Surrogate-model predictions

ML-r²SCAN+rVV10 run on P63/mmc MoSe2(0001) on R-3m LiCoO2(0001) finished: work of separation = 0.45 J/m^2